Predictions of a model fitted to DFT for real and hypothetical materials.

amorphous ZrO₂–Al₂O₃–Sc₂O₃ (89.5 mol% ZrO₂, 7.7 mol% Al₂O₃, 2.8 mol% Sc₂O₃) was studied in ML-r2SCAN+rVV10 (remark: a learned potential made the glass), where its formation energy per atom (E_form) equals -3.62 eV atom⁻¹.
amorphous Zr₈₅Hf₁₅ (at.%) was studied in ML-r²SCAN (remark: a learned potential made the glass), where its formation energy per atom (E_form) equals 0.14 eV atom⁻¹.
amorphous (TeO₂)₀.₄₉(WO₃)₀.₄₁(TiO₂)₀.₁ was studied in ML-r2SCAN+rVV10 (remark: a learned potential made the glass), where its formation energy per atom (E_form) equals -1.82 eV atom⁻¹.
amorphous Ge₃₁Si₆₇Sb₂ (at.%) was studied in ML-r2SCAN+rVV10 (remark: a learned potential made the glass), where its formation energy per atom (E_form) equals 0.21 eV atom⁻¹.
Within ML-r2SCAN+rVV10, amorphous (WO₃)₀.₆₁₉(ZrO₂)₀.₂₇₆(Ta₂O₅)₀.₁₀₅ (remark: a learned potential made the glass) is found to have a formation energy per atom (E_form) of -2.67 eV atom⁻¹.
Within ML-r2SCAN+rVV10, amorphous Sb82Hf14Mg4 oxynitride with 41% N (remark: a learned potential made the glass) is found to have a formation energy per atom (E_form) of -1.30 eV atom⁻¹.
amorphous Si66Nb20La14 oxide was studied in ML-r2SCAN+rVV10 (remark: a learned potential made the glass), where its formation energy per atom (E_form) equals -3.06 eV atom⁻¹.
Within ML-r2SCAN+rVV10, amorphous (In₂O₃)₀.₅₃₈(HfO₂)₀.₂₉₂(ZrO₂)₀.₁₆₉ (remark: a learned potential made the glass) is found to have a formation energy per atom (E_form) of -2.42 eV atom⁻¹.
Within ML-r2SCAN+rVV10, amorphous Cr46Ti35Zr19 oxide (remark: a learned potential made the glass) is found to have a formation energy per atom (E_form) of -2.79 eV atom⁻¹.
Within ML-r²SCAN, amorphous Ni₃₄Ti₂₄Zr₂₄Hf₁₈ (at.%) (remark: a learned potential made the glass) is found to have a formation energy per atom (E_form) of -0.18 eV atom⁻¹.
amorphous B₄₁C₃₆H₁₂N₁₁ (density 2.634 g/cm³) was studied in ML-r2SCAN+rVV10 (remark: a learned potential made the glass), where its formation energy per atom (E_form) equals 0.12 eV atom⁻¹.
Within ML-r2SCAN+rVV10, amorphous (P₂O₅)₀.₄₃₉(TiO₂)₀.₄₇₅(SrO)₀.₀₈₆ (remark: a learned potential made the glass) is found to have a formation energy per atom (E_form) of -2.73 eV atom⁻¹.
Within ML-r2SCAN+rVV10, amorphous (Ta₂O₅)₀.₃₄₂(SiO₂)₀.₄₉₇(HfO₂)₀.₁₆₁ (remark: a learned potential made the glass) is found to have a formation energy per atom (E_form) of -3.06 eV atom⁻¹.
amorphous Ge₁₁Te₆₂Se₂₇ (at.%) was studied in ML-r2SCAN+rVV10 (remark: a learned potential made the glass), where its formation energy per atom (E_form) equals 0.04 eV atom⁻¹.
Within ML-r2SCAN+rVV10, amorphous (ZnO)₀.₆₅₅(Ga₂O₃)₀.₁₇(GeO₂)₀.₁₇₅ (remark: a learned potential made the glass) is found to have a formation energy per atom (E_form) of -1.74 eV atom⁻¹.
amorphous (SiO₂)₀.₄₈(ZrO₂)₀.₄₄(BaO)₀.₀₈ was studied in ML-r2SCAN+rVV10 (remark: a learned potential made the glass), where its formation energy per atom (E_form) equals -3.29 eV atom⁻¹.